Approximate values: calculated results with some random noise added.

We report the approximate HSE06 hybrid DFT valence band offset Ev(In0.5Ga0.5P) − Ev(GaAs) for the In0.5Ga0.5P/GaAs(001) interface as -0.3 eV.
With exchange and correlation described by approximate HSE06 hybrid DFT, the valence band offset Ev(Al0.5Ga0.5As) − Ev(GaAs) for the Al0.5Ga0.5As/GaAs(001) interface is -0.29 eV.
According to approximate r2SCAN meta-GGA, the valence band offset Ev(Si0.5Ge0.5) − Ev(Si) for the interface of Si0.5Ge0.5 grown on (111) silicon (remark: the alloy is an ordered stand-in) equals 0.33 eV.
Note on the interface of Si on Si0.75Ge0.25(001) (remark: the alloy is an ordered stand-in): valence band offset Ev(Si) − Ev(Si0.75Ge0.25) with approximate HSE06 hybrid DFT is about -0.14 eV.
The value we adopt for the approximate r2SCAN meta-GGA valence band offset Ev(Ge) − Ev(Si) of the interface of germanium grown on (001) silicon is 0.74 eV.
The table lists the approximate r2SCAN meta-GGA valence band offset Ev(In0.5Ga0.5P) − Ev(GaAs) for the In0.5Ga0.5P/GaAs(001) interface as -0.25 eV.
The predicted valence band offset Ev(InAs) − Ev(GaSb) for the InAs/GaSb(001) interface, using approximate HSE06 hybrid DFT, is about -0.4 eV.
Property: valence band offset Ev(In0.5Ga0.5P) − Ev(GaAs); system: the interface of In0.5Ga0.5P on GaAs(001); approximate r2SCAN meta-GGA value: about -0.4 eV.
The approximate r2SCAN meta-GGA number for the valence band offset Ev(Ge) − Ev(Si) of the interface of germanium grown on (110) silicon is 0.7 eV.
We report the approximate r2SCAN meta-GGA valence band offset Ev(GaAs) − Ev(Ge) for the interface of GaAs grown on (110) germanium as about -0.39 eV.
Turning to the interface of Si on Si0.75Ge0.25(001) (remark: the alloy is an ordered stand-in), the approximate r2SCAN meta-GGA valence band offset Ev(Si) − Ev(Si0.75Ge0.25) amounts to about -0.2 eV.
If approximate HSE06 hybrid DFT is used for the Al0.25Ga0.75As/GaAs(001) interface, the resulting valence band offset Ev(Al0.25Ga0.75As) − Ev(GaAs) is -0.10 eV.
The approximate HSE06 hybrid DFT functional places the valence band offset Ev(Ge) − Ev(Si) for the interface of germanium grown on (001) silicon at 1.00 eV.
The approximate r2SCAN meta-GGA result for the valence band offset Ev(GaAs) − Ev(Ge) of the interface of GaAs on Ge(001) is about -0.8 eV.
Approximate HSE06 hybrid DFT | the interface of Si0.5Ge0.5 grown on (001) germanium (remark: the alloy is an ordered stand-in) | valence band offset Ev(Si0.5Ge0.5) − Ev(Ge) | 0.0 eV
With the approximate HSE06 hybrid DFT functional, the valence band offset Ev(Al0.5Ga0.5As) − Ev(GaAs) for the interface of Al0.5Ga0.5As on GaAs(001) works out to -0.3 eV.
Q: What is the approximate r2SCAN meta-GGA valence band offset Ev(Al0.25Ga0.75N) − Ev(GaN) for the interface of Al0.25Ga0.75N on GaN(0001)? A: about -0.28 eV.
For the Al0.5Ga0.5As/GaAs(001) interface, the approximate HSE06 hybrid DFT valence band offset Ev(Al0.5Ga0.5As) − Ev(GaAs) is about -0.3 eV.
